Na2HgSnSe4 in I-4 / ML-r2SCAN + SOC / hole-band spin splitting: 5.61 meV
RbHf6(CN2)2F21 in Fmm2 / ML-r2SCAN + SOC / hole-band spin splitting: 0.04 meV
Ba2ScBr7 in P21/c / ML-r2SCAN + SOC / hole-band spin splitting: 0.00 meV
Ca4Mg4As4BrCl3 in P-1 / ML-r2SCAN + SOC / hole-band spin splitting: 0.00 meV